The material of interest, SrCs2Ta2O7, has an ML-estimated static permittivity of 36.